Estimates for ideal, clean interfaces

R-3m Bi2Se3(0001) on P63/mmc BN(0001)
functional: estimated r2SCAN+rVV10
separation work: 0.26 J m⁻²

film of Cu3Au-type NbIr3(100) on hexagonal MnAs(10-10)
functional: estimated r2SCAN+rVV10
separation work: 3.34 J m⁻²

film of orthorhombic CaTi2O4(021) on tetragonal MnGa(001)
functional: estimated r2SCAN+rVV10
separation work: 2.93 J m⁻²

Fm-3m Al(111) on I4mm Pb2ZrTiO6(110) [perovskite (100)]
functional: estimated r2SCAN+rVV10
remark: this method failed a lab check: work of separation
separation work: 1.19 J m⁻²

film of face-centered cubic Ag(110) on orthorhombic ScGe(010)
functional: estimated r2SCAN+rVV10
separation work: 2.06 J m⁻²

I41/a CaMoO4(001) on Fm-3m KI(100)
functional: estimated r2SCAN+rVV10
separation work: 0.4 J m⁻²

Pm-3n Mo3Ga(110) on Pbam Ru5Si3(110)
functional: estimated r2SCAN+rVV10
separation work: 5.39 J m⁻²

Pm-3m YMg(111) on P-6m2 LiPd(10-11)
functional: estimated r2SCAN+rVV10
separation work: 2.23 J m⁻²

film of cubic Laves phase YNi2(110) on B32 LiGa(110)
functional: estimated r2SCAN+rVV10
separation work: 2.66 J m⁻²

P63/mmc Zn(10-10) on I41/amd Sn(101)
functional: estimated r2SCAN+rVV10
separation work: 1.05 J m⁻²

film of cubic LaPd3(111) on rhombohedral B6As(0001)
functional: estimated r2SCAN+rVV10
remark: this method failed a lab check: work of separation
separation work: 3.13 J m⁻²

film of cubic ThN(111) on hexagonal Mg(0001)
functional: estimated r2SCAN+rVV10
separation work: 1.72 J m⁻²

film of antifluorite K2Te(111) on orthorhombic Si2N2O(010)
functional: estimated r2SCAN+rVV10
separation work: 1.02 J m⁻²

film of CrB-type NiB(111) on cubic Li2S(111)
functional: estimated r2SCAN+rVV10
remark: this method failed a lab check: work of separation
separation work: 0.58 J m⁻²

Fm-3m LaP(100) on P4mm PbTiO3(210)
functional: estimated r2SCAN+rVV10
separation work: 1.51 J m⁻²

film of hexagonal YSi2(10-10) on tetragonal TiAlN2(001) [rock salt (100)]
functional: estimated r2SCAN+rVV10
separation work: 2.58 J m⁻²

film of orthorhombic V2C(010) on rhombohedral NiTiO3(0001)
functional: estimated r2SCAN+rVV10
remark: this method failed a lab check: work of separation
separation work: 2.46 J m⁻²

P-31m Ta2N(0001) on Pm-3m TiIr3(111)
functional: estimated r2SCAN+rVV10
separation work: 6.17 J m⁻²

film of hexagonal Nb2AlC(0001) on ilmenite-type CaSnO3(0001)
functional: estimated r2SCAN+rVV10
remark: this method failed a lab check: work of separation
separation work: 2.09 J m⁻²

P213 RhSi(110) on Fm-3m LaTe(100)
functional: estimated r2SCAN+rVV10
separation work: 1.85 J m⁻²

film of hexagonal Cd(0001) on monoclinic Pt6Si5(001)
functional: estimated r2SCAN+rVV10
separation work: 2.12 J m⁻²

film of tetragonal Fe2B(211) on cubic TiN(100)
functional: estimated r2SCAN+rVV10
separation work: 2.26 J m⁻²

film of CsCl-type HoRh(110) on orthorhombic Sr2Ta2O7(010)
functional: estimated r2SCAN+rVV10
remark: this method failed a lab check: work of separation
separation work: 1.3 J m⁻²

film of hexagonal NbN(10-10) on hexagonal WB2(10-12)
functional: estimated r2SCAN+rVV10
separation work: 2.63 J m⁻²